Estimates only: a machine-learned model predicted what each named method would give, and no value below is a calculation or measurement. Some random noise has been added.

The predicted dopant segregation energy for the Pt_i defect located at the Ge(110)/Sb (arsenic type) boundary (remark: an idealized interface), using estimated r2SCAN, is -1.5 eV.
The predicted pairing energy (isolated neutral defects minus neutral pair, positive if bound) for the first-neighbour pair formed by Bi on the C sublattice and the B_i defect in 4H-SiC, using estimated HSE06, is 0.2 eV.
For substitutional C at the plane of contact between Lu and SiGe(001) (remark: an idealized interface), the segregation energy (minimum dopant energy over interface sites minus its energy within the semiconductor) expected from estimated r2SCAN is -1.5 eV.
Modelling the Al-on-Si substitution immediately neighbouring Ca at a site normally held by Ge in SiGe (F-43m) with estimated HSE06, one finds that the binding energy (neutral pair relative to its separate neutral parts, positive if bound) is 1.18 eV.
At the estimated r2SCAN level, the interfacial segregation energy (energy at the preferred interface site, taking the semiconductor interior as zero) for the S interstitial at an interface site in the Hf5Si3/Ge(111) stack (remark: an idealized interface) is -4.6 eV.
Within the estimated HSE06 approximation, the stepwise interstitial binding energy for Au at an interstitial site trapped by a single Be3V defect in silicon (remark: all defects neutral) takes the value 4.9 eV.
Evaluating the interface segregation energy (referenced to the dopant inside the semiconductor, negative if the best interface site attracts it) for substitutional Mg on the Ge site located at the Ge(001)/Zr boundary (remark: an idealized interface) with estimated r2SCAN gives about -2.4 eV.
Turning to interstitial Mn where Be5Au (relaxed from COD 1510596) meets Si(001) (remark: an idealized interface), the estimated r2SCAN segregation energy (dopant energy at the best interface site minus that inside the semiconductor) amounts to -2.10 eV.
For interstitial C added to a vacancy with one In on neighbouring lattice sites in silicon, the neutral-interstitial binding energy expected from estimated HSE06 is 5.5 eV.
According to estimated HSE06, the neutral-pair binding energy for a pair of adjacent defects in CdTe (F-43m) comprising an interstitial Ti atom and substitutional Zn on the Cd site equals 0.85 eV.
Q: What is the estimated r2SCAN interfacial work of separation for the interface between Ni(111) and SnO2(100) (rutile structure) containing 0.29 ML of Cl (remark: not checked against measurements)? A: about 0.0 J/m2.
The estimated HSE06 binding energy (cost of moving the two defects far apart, all species neutral) for a pair of adjacent defects in Ge (Fd-3m) comprising Sr occupying one Ge site and a vacancy is 2.95 eV.
